Estimated by a model fitted to DFT

ML-hybrid DFT (HSE06) predicts that substitutional germanium paired with interstitial vanadium in elemental silicon-I has an E_b (E_F at midgap, > 0 is attractive) of 0.06 eV. ML-r2SCAN predicts that F(Ni) diffusing via V(Ni) in fcc Ni has a migration enthalpy of 0.98 eV. surrogate r2SCAN gives Sb hopping via vacancies in NiSi2 (Fm-3m) (fluorite-type, on Si's site, paired with a vacancy of Si) a migration barrier of 1.72 eV. ML-estimated HSE06 gives the B_Al-Co_i complex in wurtzite AlN (remark: shallow levels aren't counted) a ε(0/-1) − E_V of 5.01 eV. estimated HSE06 gives one C atom in place of a host N atom and an interstitial N atom side by side in wurtzite GaN an energy lowering upon pairing, C_N(+1) + N_i(+2) → C_N–N_i(+3) of 3.26 eV. ML-predicted HSE06 gives lanthanum in place of one hafnium atom paired with substitutional scandium on the hafnium sublattice in HfZrO4 (Pc) (an ordered alloy) a fixed-charge binding energy (q = +1) of 1.07 eV. surrogate HSE06 gives the As_Al-Li_i complex in theta-Al2O3 (remark: shallow levels aren't counted) a +1/-1 level relative to the VBM of 4.95 eV. ML-predicted HSE06 gives a nearest-neighbor pair of a N atom at an interstitial site and B on the Zr site in monoclinic ZrO2 a binding energy of the pair in charge state +3 of 2.88 eV. estimated HSE06 predicts that one Sc atom in an interstitial position in the first coordination shell of S occupying one O site in C-type Sc2O3 has a neutral complex dissociation energy of 0.64 eV. estimated HSE06 gives the nearest-neighbour pair of one O atom in an interstitial position and one Mn atom in an interstitial position in 4H-SiC (P63mc) a neutral complex dissociation energy of 1.44 eV. ML-HSE06 predicts that a Mg_Hf substitution beside lutetium at a hafnium site in monoclinic HfO2 has a pair binding energy at total charge +2 of 0.7 eV. surrogate r2SCAN gives P_Ta with a neighbouring V_Ta in Ta (Im-3m) (bcc) a migration energy of 1.14 eV. ML-HSE06 gives Y on Zn's site next to interstitial Zn in wurtzite ZnO (remark: shallow levels aren't counted) a ε(+3/+2) above the valence band maximum of 2.2 eV. ML-estimated HSE06 gives a single H interstitial paired with one Sn atom in place of a host Al atom at nearest-neighbour distance in rhombohedral LaAlO3 (R-3c) (remark: shallow levels aren't counted) a +2/0 level relative to the VBM of 3.95 eV. ML-estimated HSE06 predicts that Mn on the In sublattice next to Zr on the In sublattice in bixbyite In2O3 (Ia-3) (remark: shallow levels aren't counted) has a transition level above valence band (+3/+2) of 0.2 eV. ML-predicted HSE06 gives Ta hopping via vacancies in ZnSe (F-43m) (zinc-blende, on Zn's site, paired with a vacancy of Zn, charge -2) a migration barrier of 1.64 eV.